Ga0.6875Al0.3125Sb/GaSb0.875As0.125, strained to InAs (001) by ML-HSE06 with spin–orbit coupling (remark: this method failed a lab check) -> valence band offset Ev(Al0.3125Ga0.6875Sb) − Ev(GaAs0.125Sb0.875) -0.1 eV
GaSb0.4375P0.5625/Zn0.625Hg0.375Se, strained to GaAs (001) by ML-HSE06 with spin–orbit coupling (remark: this method failed a lab check) -> valence band offset Ev(GaP0.5625Sb0.4375) − Ev(Hg0.375Zn0.625Se) 0.7 eV
AlSb0.75P0.25/Ga0.0625Al0.9375Sb, strained to InAs (001) by ML-HSE06 with spin–orbit coupling (remark: this method failed a lab check) -> valence band offset Ev(AlP0.25Sb0.75) − Ev(Al0.9375Ga0.0625Sb) -0.2 eV
Ge0.875Si0.125/Ga0.375Al0.625As, strained to Si0.5Ge0.5 (001) by ML-HSE06 with spin–orbit coupling (remark: this method failed a lab check) -> valence band offset Ev(Si0.125Ge0.875) − Ev(Al0.625Ga0.375As) 0.9 eV
MgSe/InP, strained to GaSb (001) by ML-HSE06 with spin–orbit coupling (remark: this method failed a lab check) -> valence band offset Ev(MgSe) − Ev(InP) -1.4 eV
Ga0.8125Al0.1875N/Ga0.8125In0.1875N, strained to GaN (0001) by ML-HSE06 with spin–orbit coupling (remark: this method failed a lab check) -> valence band offset Ev(Al0.1875Ga0.8125N) − Ev(In0.1875Ga0.8125N) -0.4 eV
InP0.5625As0.4375/In0.1875Al0.75Ga0.0625As0.5625P0.4375, strained to AlAs0.875Sb0.125 (001) by ML-HSE06 with spin–orbit coupling (remark: this method failed a lab check) -> valence band offset Ev(InAs0.4375P0.5625) − Ev(In0.1875Al0.75Ga0.0625As0.5625P0.4375) 0.5 eV
Mg0.125Cd0.1875Zn0.6875O/Zn0.75Cd0.25O, strained to In0.375Al0.625N (0001) by ML-HSE06 with spin–orbit coupling (remark: this method failed a lab check) -> valence band offset Ev(Mg0.125Cd0.1875Zn0.6875O) − Ev(Cd0.25Zn0.75O) -0.1 eV
In0.25Al0.6875Ga0.0625P/In0.3125Al0.25Ga0.4375P, strained to GaAs (001) by ML-HSE06 with spin–orbit coupling (remark: this method failed a lab check) -> valence band offset Ev(In0.25Al0.6875Ga0.0625P) − Ev(In0.3125Al0.25Ga0.4375P) -0.2 eV
Si0.25Ge0.65625Sn0.09375/Ge0.5625Si0.4375, strained to Si0.0625Ge0.9375 (001) by ML-HSE06 with spin–orbit coupling (remark: this method failed a lab check) -> valence band offset Ev(Si0.25Ge0.65625Sn0.09375) − Ev(Si0.4375Ge0.5625) 0.2 eV
Al0.1875In0.8125P/In0.3125Ga0.6875P0.5625Sb0.4375, strained to InP (001) by ML-HSE06 with spin–orbit coupling (remark: this method failed a lab check) -> valence band offset Ev(In0.8125Al0.1875P) − Ev(In0.3125Ga0.6875P0.5625Sb0.4375) -0.7 eV
Si0.71875Ge0.28125/Si on Si0.25Ge0.75(001) by ML-HSE06 with spin–orbit coupling (remark: this method failed a lab check) -> valence band offset Ev(Si0.71875Ge0.28125) − Ev(Si) 0.1 eV
GaSb/Cd0.9375Hg0.0625Se, strained to InAs (001) by ML-HSE06 with spin–orbit coupling (remark: this method failed a lab check) -> valence band offset Ev(GaSb) − Ev(Hg0.0625Cd0.9375Se) 1.4 eV
AlSb0.75As0.25/In0.0625Ga0.9375As0.3125Sb0.6875, strained to GaSb (001) by ML-HSE06 with spin–orbit coupling (remark: this method failed a lab check) -> valence band offset Ev(AlAs0.25Sb0.75) − Ev(In0.0625Ga0.9375As0.3125Sb0.6875) -0.5 eV
CdSe/In0.75Al0.25As0.9375P0.0625, strained to MgSe0.1875Te0.8125 (110) by ML-HSE06 with spin–orbit coupling (remark: this method failed a lab check) -> valence band offset Ev(CdSe) − Ev(In0.75Al0.25As0.9375P0.0625) -0.8 eV
In0.375Ga0.625As/MgSe0.75Te0.25 on CdTe(001) by ML-HSE06 with spin–orbit coupling (remark: this method failed a lab check) -> valence band offset Ev(In0.375Ga0.625As) − Ev(MgSe0.75Te0.25) 1.3 eV